{"formula": "BaZnCl4", "sg": "Pbcn", "xc": "ML-r2SCAN and r2SCAN+rVV10", "ε_inf": 2.89}
{"formula": "orthorhombic Ba3SeS2", "sg": "Immm", "xc": "ML-r2SCAN+rVV10", "predicted band-gap energy [eV]": 2.42}
{"formula": "Ba2SmMgN3", "sg": "P-6m2", "case": "(11-22) surface, from the bulk band edges", "xc": "ML-HSE06", "remark": "4f levels left out", "ionisation energy [eV]": 2.40}
{"formula": "hexagonal ZnS", "sg": "P6_3mc", "case": "Li substituting for Zn", "xc": "ML-HSE06", "remark": "further charges may be stable", "(-1/0) charge transition level above the VBM [eV]": 0.20}
{"formula": "hexagonal ordered BaTe2Se0.25S0.75", "sg": "P-6", "xc": "ML-r2SCAN+rVV10", "m_e* [m0]": 0.33}
{"formula": "monoclinic Cu4Na2S3", "sg": "C2/m", "case": "Ni substituting for Cu, in the growth that favours it most", "xc": "ML-r2SCAN with HSE06 band edges", "remark": "further charges may be stable", "E_form (E_F at midgap) [eV]": 0.43}
{"formula": "FePt(101) [P4/mmm]/InGaO3(0001) [P6_3/mmc]", "xc": "ML-r2SCAN+rVV10", "remark": "this method failed a lab check", "work of separation per unit area [J/m²]": 1.68}
{"formula": "Al0.3125Ga0.6875As0.5P0.5–AlAs1−xPx (x = 0.6875) heterointerface on GaAs(001)", "xc": "ML-HSE06 + spin-orbit coupling", "remark": "this method failed a lab check", "CBO (second layer relative to the first layer) [eV]": -0.42}
{"formula": "ZrSi2(010) [Cmcm]/La2O2S(0001) [P-3m1] interface", "xc": "ML-r2SCAN+rVV10 with HSE06 band edges", "remark": "this method failed a lab check", "n-type barrier height [eV]": 0.84}
{"formula": "AlTa/amorphous ZrO2 interface", "xc": "ML-r²SCAN", "remark": "a learned potential made the glass; this method failed a lab check", "gate electrode EWF [eV]": 3.73}
{"formula": "orthorhombic HfGe3N2", "sg": "Amm2", "case": "(102) slab", "xc": "an ML model of the study of adsorption in HSE06 (starting from r2SCAN's structures)", "oxygen adsorption energy calculated with the HSE06 hybrid functional [eV]": -0.49}
{"formula": "GaP1−xSbx (x = 0.25)–MgSe heterointerface on InP(001)", "xc": "ML-HSE06 + spin-orbit coupling", "remark": "this method failed a lab check", "CBO (second layer relative to the first layer) [eV]": 0.47}